Surrogate-model predictions

sapphire (aluminum oxide), (Nb<sub>Al</sub>–Y<sub>Al</sub>) defect complex by estimated HSE06 hybrid DFT (remark: shallow levels aren't counted) -> transition level above valence band (+1/0) 4.94 eV
o-hafnia [Pca2<sub>1</sub>], (Al<sub>Hf</sub>–Na<sub>i</sub>) defect complex by estimated HSE06 hybrid DFT (remark: shallow levels aren't counted) -> transition level above valence band (+1/0) 0.68 eV